| crystal | symmetry | case | method | remark | result |
|---|---|---|---|---|---|
| magnesium chromium tantalum oxide Mg2CrTa2O8 | P-42m, no. 111 | - | ML-r2SCAN+U shifted to the HSE06 gap | - | estimated absorption onset relative to the band gap 0.157 eV |
| magnesium zirconium titanium nitride Mg2ZrTiN4 | P2/m, no. 10 | - | ML-r2SCAN | - | estimated minimum direct band gap with spin-orbit coupling 1.05 eV |
| zirconium selenide Zr8Se9 | R-3m, no. 166 | - | ML-r2SCAN | - | net magnetic moment μ 0.000 μB per atom |
| ZnO | P63mc | Br on O's site, in the growth that favours it most | ML-r2SCAN with HSE06 band edges | further charges may be stable | formation energy (charge 0, Fermi level at VBM) 1.22 eV |
| manganese cobalt germanide MnCo2Ge2 | Pmma, no. 51 | - | ML-r2SCAN | - | resistivity × MFP, worst axis 43.1 ×10⁻¹⁶ Ω m² |
| Sm6HfFe51H9Br2 | P3m1, no. 156 | - | ML-r2SCAN | - | imaginary dielectric function ε2 (interband only) at 1.5 eV 25.1 |
| Na2[B(SH)3](C2S4) | Pnma, no. 62 | - | ML-r2SCAN+rVV10 shifted to the HSE06 gap | - | direct optical absorption coefficient α at λ = 589 nm 0.0 per μm |
| barium hafnium manganese oxide Ba3HfMn2O9 | P1, no. 1 | - | ML-r2SCAN+U | - | net magnetization 0.004 T |